# Machine-learning estimates (not first-principles results)

When a NiFeW(201) slab (Pnma) is calculated with ML-DFT (r2SCAN), the work function φ is 4.7 eV.

When AgMg3Si5 (C2) is calculated with ML-DFT (r2SCAN), the compression modulus is 74 GPa.